Compound, Symmetry, System, Functional, Remark, Result
WO₂Cl₂, Pmc2₁, Clᵢ, ML-HSE06, further charges may be stable, (0/-) thermodynamic transition level above the valence band edge 2.63 eV
Hf2Zr2TaC4N, R-3m, -, ML-r²SCAN, -, shear modulus of elasticity 202 GPa
"In₀.₁₂₅Al₀.₁₈₇₅Ga₀.₆₈₇₅As₀.₅₆₂₅P₀.₄₃₇₅/InAlP (In fraction 0.25) heterostructure, coherently strained to (001)-oriented GaAs", -, -, ML-HSE06 + spin-orbit coupling, this method failed a lab check, ΔEc (In₀.₂₅Al₀.₇₅P relative to In₀.₁₂₅Al₀.₁₈₇₅Ga₀.₆₈₇₅As₀.₅₆₂₅P₀.₄₃₇₅) -0.34 eV
Ra₃Al₂Ga₂Ge₅O₁₉, Cm, -, ML-r²SCAN, -, formation energy -2.41 eV per atom
VCaF₅·7H₂O, P-1, -, ML-HSE06, -, predicted energy gap 3.82 eV
TiGe₂(010) contact to BiSe₂(100), -, -, ML-r2SCAN+rVV10 with HSE06 band edges, this method failed a lab check, n-type Schottky barrier height 0.44 eV
Li3YMn2Zr2N6, Pc, (010) surface, ML-r²SCAN, -, surface energy σ 1.39 J m⁻²
monolayer PdSe₂ on a Nb(110) electrode, -, -, ML-r2SCAN+rVV10, -, unrelaxed interfacial cleavage energy 5.27 J m⁻²
CaHg3As6O18I2, P-1, (011) surface, ML-r2SCAN+rVV10, -, IP 7.19 eV
amorphous C88B7N5 at 2.846 g/cm³, -, -, ML-r2SCAN+rVV10, a learned potential made the glass, modulus of elasticity 542 GPa
CuB₂O₄(001) surface, I-42d, from the bulk band edges, ML-HSE06, -, IP 8.70 eV
Mn₄Pd₃Pt, I4/mmm, -, ML-r²SCAN, -, bulk modulus B 151 GPa
BaNi₂O₄(100) surface, Pbcm, -, ML-r²SCAN, -, IP 2.95 eV
Rh, -, dilute Si impurity, ML-r²SCAN, -, heat of solution with respect to the pure elemental solute -1.57 eV
β-In0.25Ga1.75O3/β-AlIn0.5Ga0.5O3 on β-Al0.5In0.25Ga1.25O3(010), -, -, an ML model of a dielectric-dependent hybrid + spin-orbit coupling, this method failed a lab check, ΔEv (β-In₀.₂₅Ga₁.₇₅O₃ relative to β-AlIn₀.₅Ga₀.₅O₃) 0.02 eV
"AlAsSb (Sb fraction 0.5)/In₀.₅₆₂₅Al₀.₄₃₇₅As₀.₅₆₂₅Sb₀.₄₃₇₅ heterostructure, coherently strained to (001)-oriented GaSb", -, -, ML-HSE06 + spin-orbit coupling, this method failed a lab check, ΔEv (AlAs₀.₅Sb₀.₅ relative to In₀.₅₆₂₅Al₀.₄₃₇₅As₀.₅₆₂₅Sb₀.₄₃₇₅) -0.12 eV